ML-r2SCAN+U shifted to the HSE06 gap predicts that Co₂MgCuSr₂F₁₄ (C2/c) has a direct absorption coefficient at 589 nm of 0.0 per μm.